Estimates, from a fitted model

For each compound: ML-estimated forbidden gap [electron-volts]; ML-estimated volume per atom V₀ [Å³]
KSrAsS4: 2.86 26.8
Ag₂Ta₄O₁₀.₅S₀.₅: 3.28 12.43
Cs₆InSb₃: 0.85 44.7
Tl₂PdBr₆: 1.42 30.2
RbGeH₃: 3.09 18.35
Li₂HfN₂: 2.67 10.06
Mg₀.₉₃Zn₁.₈₁₉₈Cd₀.₂₀₂₂Ga₀.₀₄₈O₃: 3.62 12.11
Rb₂BaCu₂S₄: 1.42 25.4
EuBiTe₂O₉: 3.06 13.68
Li₃Mn₂SbO₆: 2.83 10.06
Rb2PdBr4: 1.78 37.0
F4̄3m In₀.₉₂Al₀.₀₈P: 1.55 24.9
In2SnS4: 1.56 22.6
Yb₀.₉₇Eu₀.₀₃Cl₃: 3.97 27.4
Cs0.95Rb0.05HgSbSe3: 1.72 32.5
Nd₂Ru₂S₇: 0.87 19.02
Zn₃As₂H₄O₁₀: 4.54 11.00
Ge₀.₁₆TePb₀.₈₄: 0.30 32.3
Cs₃Zr₂P₄.₇₅As₀.₂₅S₁₈: 2.65 27.3
Eu₃Si₂Ag₂S₈: 2.32 22.7
AgBi(PTe₃)₂: 0.70 30.3
Ba4Sb3S7.68O0.32Cl: 2.12 28.5
K₅GeSb₃: 0.90 36.5
HgNa₂Se₂: 1.78 25.5
Mn₃Ge₂O₈: 2.09 10.93
Sn₀.₃₆In₀.₆₄Bi₂Te₄: 0.27 32.9
Cs₂BaTa₂Se₆: 0.97 31.5
Zn₁.₁Ga₁.₄₄Al₀.₃₆Ge₀.₁O₄: 4.68 10.57
CdPtN₂: 0.86 12.95
Tl₃PS₃: 2.02 26.1
Mn₀.₁₆Zn₀.₈₄Ga₂Se₄: 2.41 24.1
Cs0.415Na0.415Fe1.72Se2: 0.65 23.7